Estimates, from a fitted model

Columns: ML-estimated formation enthalpy [eV per atom]; ML-estimated bulk modulus [gigapascals]
AuCl5KRb | -1.34 12.8
Hg₄Al₂Se₇ | -0.53 40.4
LuNi | -0.44 92
NbCS₃ | -0.62 32.8
GeSb | -0.02 40.8
AgO2 | 0.08 79
Zr₀.₉₅La₀.₀₅Br₂.₈₇ | -1.65 17.2
Ag3C0.92Ge0.08 | 0.51 103
Zr3Rh4 (R-3) | -0.86 172
CsMnO₂ | -1.93 49.9
Ca4H14Cd3 | -0.33 41.4
Co₂InTi | -0.35 161
TaS | -0.92 191
monoclinic Ni₂PHO₅ (P2₁/c) | -1.79 99
NiPb₂RhF₉ | -2.18 67
SmCo₀.₉₆Zn₀.₀₄O₂.₉₈₂ | -2.60 183